Neural-network predictions for materials that may not exist (not calculations):

ML-DFT-r2SCAN run on Rh3Zn3MnMg2Sr3 [R3m, no. 160] finished: ε2 at 0.5 eV excluding the intraband (Drude) term = 59
ML-DFT-r2SCAN run on Zn4Ac3 [C2/m, no. 12] finished: ε2 at 0.5 eV excluding the intraband (Drude) term = 87
ML-DFT-r2SCAN run on Ga2Au2Sr [P4/nmm, no. 129] finished: ε2 at 0.5 eV excluding the intraband (Drude) term = 73
ML-DFT-r2SCAN run on Ir3Sc11N2O5 [P4mm, no. 99] finished: ε2 at 0.5 eV excluding the intraband (Drude) term = 35.9
ML-DFT-r2SCAN run on In5Ca4La [P4/mmm, no. 123] finished: ε2 at 0.5 eV excluding the intraband (Drude) term = 41.3
ML-DFT-r2SCAN run on SbNbMoPd [P4mm, no. 99] finished: ε2 at 0.5 eV excluding the intraband (Drude) term = 46
ML-DFT-r2SCAN run on Cu2PtZn [Pmmn] finished: ε2 at 0.5 eV excluding the intraband (Drude) term = 57
ML-DFT-r2SCAN run on IrPt2CaBa [P4/mmm, no. 123] finished: ε2 at 0.5 eV excluding the intraband (Drude) term = 13.8
ML-DFT-r2SCAN run on Ga2PdY5 [Pbam, no. 55] finished: ε2 at 0.5 eV excluding the intraband (Drude) term = 58
ML-DFT-r2SCAN run on FeZnHf [I4mm, no. 107] finished: ε2 at 0.5 eV excluding the intraband (Drude) term = 39.0
ML-DFT-r2SCAN run on Cu3PtCa4 [Pmm2, no. 25] finished: ε2 at 0.5 eV excluding the intraband (Drude) term = 43.4
ML-DFT-r2SCAN run on CuMg2Ge2 [P4/mbm, no. 127] finished: ε2 at 0.5 eV excluding the intraband (Drude) term = 22.2
ML-DFT-r2SCAN run on Mn2AlNb3 [P4/mmm, no. 123] finished: ε2 at 0.5 eV excluding the intraband (Drude) term = 51
ML-DFT-r2SCAN run on Li3Mg12Al8Au9 [P2/m] finished: ε2 at 0.5 eV excluding the intraband (Drude) term = 122
ML-DFT-r2SCAN run on AlNiHf [P63/mmc, no. 194] finished: ε2 at 0.5 eV excluding the intraband (Drude) term = 34.5
ML-DFT-r2SCAN run on Pt9Ti2Ba [R-3m, no. 166] finished: ε2 at 0.5 eV excluding the intraband (Drude) term = 72
ML-r2SCAN+rVV10 run on Sn3Ga3Te6S2 [I-4m2, no. 119] finished: ε2 at 0.5 eV excluding the intraband (Drude) term = 4.8
ML-DFT-r2SCAN run on CuAg5S3 [C2/m, no. 12] finished: ε2 at 0.5 eV excluding the intraband (Drude) term = 2.78
ML-DFT-r2SCAN run on Cu6MgCa5 [Immm, no. 71] finished: ε2 at 0.5 eV excluding the intraband (Drude) term = 81
ML-DFT-r2SCAN run on Co5AlS6 [P1] finished: ε2 at 0.5 eV excluding the intraband (Drude) term = 14.8
ML-DFT-r2SCAN run on Zn5TlGe [P4/mmm, no. 123] finished: ε2 at 0.5 eV excluding the intraband (Drude) term = 80
ML-DFT-r2SCAN run on AgTi2S [R-3m, no. 166] finished: ε2 at 0.5 eV excluding the intraband (Drude) term = 43.9
ML-r2SCAN+rVV10 run on IrAg2S6 [C2/m, no. 12] finished: ε2 at 0.5 eV excluding the intraband (Drude) term = 15.2
ML-DFT-r2SCAN run on Ba2Pt6InGa [R-3m] finished: ε2 at 0.5 eV excluding the intraband (Drude) term = 47
ML-DFT-r2SCAN run on Al2Co9Ta [P4/mmm, no. 123] finished: ε2 at 0.5 eV excluding the intraband (Drude) term = 64
ML-DFT-r2SCAN run on IrOsTa [Imm2, no. 44] finished: ε2 at 0.5 eV excluding the intraband (Drude) term = 53
ML-DFT-r2SCAN run on Ga3InPt4Sc2 [P-4m2, no. 115] finished: ε2 at 0.5 eV excluding the intraband (Drude) term = 68
ML-DFT-r2SCAN run on NiPd2 [P-3, no. 147] finished: ε2 at 0.5 eV excluding the intraband (Drude) term = 95
ML-DFT-r2SCAN run on Sn4Au3CaBa2 [P-4m2, no. 115] finished: ε2 at 0.5 eV excluding the intraband (Drude) term = 51
ML-DFT-r2SCAN run on PdPtLa2 [P21/m, no. 11] finished: ε2 at 0.5 eV excluding the intraband (Drude) term = 32.7
ML-DFT-r2SCAN run on Cu4Zn5Ga [C2/m] finished: ε2 at 0.5 eV excluding the intraband (Drude) term = 103
ML-DFT-r2SCAN run on Sc4ZrLa3 [P4/mmm, no. 123] finished: ε2 at 0.5 eV excluding the intraband (Drude) term = 78